Machine-learning estimates, not calculations

crystal & space group & case & method & remark & result \\
\hline
zinc-blende silicon carbide & - & S$_{\mathrm{C}}$-S$_{\mathrm{C}}$ pair & ML-estimated HSE06 & shallow levels aren't counted & (4+/3+) CTL above the VBM 1.68 eV \\
germanium dioxide (GeO$_{2}$) & P4$_{2}$/mnm, tetragonal & interstitial antimony diffusion, rutile, q = +3 & surrogate r2SCAN & - & migration barrier 1.67 eV \\
alumina (Al$_{2}$O$_{3}$) & R$\bar{3}$c, rhombohedral & interstitial bismuth diffusion, corundum, q = +5 & ML-estimated r2SCAN & - & migration barrier 4.71 eV \\
HZO (HfZrO$_{4}$) & Pc, monoclinic & La$_{\mathrm{Hf}}$-Ga$_{\mathrm{Zr}}$ pair, ordered alloy structure & ML-estimated HSE06 & - & association energy (positive = bound) for neutral defects 1.17 eV \\